# Predictions of a model fitted to DFT (not first-principles results)

Compound	Theory	Remark	Result
F-43m BAs(110) on Cmce LaOS(201)	ML-r2SCAN+rVV10 with HSE06 band edges	-	CBO (BAs relative to LaOS) -0.29 eV
rhombohedral Al2O3 (01-12)/cubic BP (110) junction	ML-r2SCAN+rVV10 with HSE06 band edges	-	CBO (Al2O3 relative to BP) 1.99 eV
orthorhombic SnWO4 (010)/orthorhombic ZnSiN2 (120) junction	ML-r2SCAN+rVV10 with HSE06 band edges	-	CBO (SnWO4 relative to ZnSiN2) -2.29 eV
rhombohedral MgPdF6 (21-3-2)/rhombohedral AgInO2 (01-12) junction	ML-r2SCAN+rVV10 with HSE06 band edges	-	CBO (MgPdF6 relative to AgInO2) -0.35 eV
cubic BaS (100)/cubic KZnF3 (100) junction	ML-r2SCAN+rVV10 with HSE06 band edges	-	CBO (BaS relative to KZnF3) -0.23 eV
P3121 BaZnO2(0001) on I-42d AgInS2(101)	ML-r2SCAN+rVV10 with HSE06 band edges	-	CBO (BaZnO2 relative to AgInS2) 1.65 eV
cubic Gd2Sn2O7 (110)/tetragonal K2HgO2 (001) junction	ML-r2SCAN+rVV10 with HSE06 band edges	4f levels left out	CBO (Gd2Sn2O7 relative to K2HgO2) 0.39 eV
cubic RbCl (110)/tetragonal Ag2ZnSnS4 (103) junction	ML-r2SCAN+rVV10 with HSE06 band edges	-	CBO (RbCl relative to Ag2ZnSnS4) 2.68 eV
cubic LiCl (100)/orthorhombic Cu2CdSiSe4 (110) junction	ML-r2SCAN+rVV10 with HSE06 band edges	-	CBO (LiCl relative to Cu2CdSiSe4) 3.51 eV
trigonal CaZn2As2 (10-11)/cubic BaSnO3 (100) junction	ML-r2SCAN+rVV10 with HSE06 band edges	-	CBO (CaZn2As2 relative to BaSnO3) 1.69 eV
Cmc21 Ca3Ti2O7(100) on R-3m NaInSe2(10-11)	ML-r2SCAN+rVV10 with HSE06 band edges	-	CBO (Ca3Ti2O7 relative to NaInSe2) 1.50 eV
hexagonal WSe2 (0001)/cubic AgCl (100) junction, lattice match 2	ML-r2SCAN+rVV10 with HSE06 band edges	-	CBO (WSe2 relative to AgCl) -0.23 eV
cubic ZnS (110)/cubic SrZrO3 (100) junction	ML-r2SCAN+rVV10 with HSE06 band edges	-	CBO (ZnS relative to SrZrO3) -0.40 eV
hexagonal BN (0001)/orthorhombic MgB7 (010) junction	ML-r2SCAN+rVV10 with HSE06 band edges	-	CBO (BN relative to MgB7) 0.69 eV
monoclinic InNbO4 (010)/tetragonal LaOF (001) junction	ML-r2SCAN+rVV10 with HSE06 band edges	-	CBO (InNbO4 relative to LaOF) -2.29 eV
orthorhombic CaSnO3 (100)/trigonal Li2CeN2 (0001) junction	ML-r2SCAN+rVV10 with HSE06 band edges	-	CBO (CaSnO3 relative to Li2CeN2) -1.39 eV